Properties predicted by machine learning for known or invented materials:

crystal, space group, theory, static dielectric constant
Cr8ZrO26, "P-1, triclinic", ML-r2SCAN+rVV10, 11